Machine-learning estimates, not calculations

Calculations on the Fm$\bar{3}$m ErSb(100)/I4/mmm Sr$_4$P$_2$O(001) interface with ML-r2SCAN+rVV10 (remark: this method failed a lab check: work of separation) yield a work of separation of 0.7 J/m^2.
With ML-r2SCAN+rVV10, we obtain for Fm-3m Co2FeAl(111) on P63/mmc Ta2GaC(0001) a work of separation of 4.8 J/m^2.
Calculations on F-43m GaAs(100) on R-3m CaCN2(01-12) with ML-r2SCAN+rVV10 yield a work of separation of 0.7 J/m^2.
Calculations on the P6/mmm ThNi$_2$(0001)/R$\bar{3}$m KTbS$_2$(0001) interface with ML-r2SCAN+rVV10 (remark: this method failed a lab check: work of separation) yield a work of separation of 0.5 J/m^2.
Calculations on the Fm$\bar{3}$m PbTe(100)/I4/mmm OsAl$_2$(101) interface with ML-r2SCAN+rVV10 yield a work of separation of 1.6 J/m^2.
Calculations on Fm-3m Pd(111) on F-43m CdS(110) with ML-r2SCAN+rVV10 (remark: this method failed a lab check: work of separation) yield a work of separation of 1.6 J/m^2.
With ML-r2SCAN+rVV10, we obtain for the Fm$\bar{3}$m Ir(110)/I$\bar{4}$2d AgGaS$_2$(110) interface (remark: this method failed a lab check: work of separation) a work of separation of 2.4 J/m^2.
With ML-r2SCAN+rVV10, we obtain for the P4$_2$/nmc Nb$_4$O$_5$(100)/I4$_1$/amd YSi$_2$(001) interface a work of separation of 2.8 J/m^2.
Calculations on the I4/m Nb$_5$Se$_4$(110)/P6$_3$/mmc InGaO$_3$(10$\bar{1}$2) interface with ML-r2SCAN+rVV10 (remark: this method failed a lab check: work of separation) yield a work of separation of 1.5 J/m^2.
With ML-r2SCAN+rVV10, we obtain for R-3m PdCoO2(01-12) on Im-3m Na(100) a work of separation of 1.4 J/m^2.
With ML-r2SCAN+rVV10, we obtain for the Fm$\bar{3}$m TiN(100)/P2$_1$3 CoSi(100) interface a work of separation of 2.8 J/m^2.
With ML-r2SCAN+rVV10, we obtain for TiAl(101) deposited on Ta-terminated tungsten carbide-type TaN(0001) (remark: this method has passed no lab check, and failed one on pairs that react) a work of separation of 4.7 J/m^2.
With ML-r2SCAN+rVV10, we obtain for the Fm$\bar{3}$m Pt(100)/P6$_3$/mmc Hf$_3$Al$_3$C$_5$(0001) interface a work of separation of 5.1 J/m^2.
Calculations on the P6$_3$/mmc TaS$_2$(0001)/Fm$\bar{3}$m CaO(100) interface with ML-r2SCAN+rVV10 (remark: this method failed a lab check: work of separation) yield a work of separation of 0.6 J/m^2.
Calculations on the I$\bar{4}$2d CuAlTe$_2$(110)/P3$_1$21 GeO$_2$(10$\bar{1}$1) interface with ML-r2SCAN+rVV10 yield a work of separation of 1.1 J/m^2.
With ML-r2SCAN+rVV10, we obtain for the Im$\bar{3}$m Ta(110)/P6$_3$/mmc Nb$_2$AlC(0001) interface a work of separation of 5.5 J/m^2.